Surrogate-model predictions for known or invented materials (not simulated directly).

[ML-RPBE] (010)-oriented orthorhombic Ra4SiGe surface [Pnnm, no. 58]: RPBE-calculated hydrogen adsorption energy ΔE_H* = -0.36 eV
[ML-RPBE] CrFeP2 [P-3m1], (10-11) surface: RPBE-calculated oxygen adsorption energy ΔE_O* = -0.09 eV
[ML-RPBE] (111)-oriented cubic Ir7Zn surface [Fm-3m, no. 225]: RPBE E_ad(CH3) = 0.78 eV
[ML-RPBE] Mg5Te4Se [R3m], (01-12) surface: RPBE E_ad(OH) = 0.54 eV
[an ML model of the study of adsorption in HSE06+D4 (starting from r2SCAN's structures)] (001)-oriented monoclinic Nb4ScP surface [C2/c, no. 15]: adsorption energy of hydrogen from HSE06 with the D4 dispersion correction = -1.35 eV
[ML-RPBE] (11-20)-oriented rhombohedral Zn8Mo6Pa surface [R-3, no. 148]: RPBE-calculated oxygen adsorption energy ΔE_O* = -1.52 eV
[an ML model of the study of adsorption in HSE06+D4 (starting from r2SCAN's structures)] Ba2CrSe4 [Pnma], (001) surface: adsorption energy of hydrogen from HSE06 with the D4 dispersion correction = 0.25 eV
[ML-BEEF-vdW, on RPBE's structures] (011)-oriented orthorhombic FeNiCuS4 surface [Imma, no. 74]: BEEF-vdW adsorption energy of OH = 0.39 eV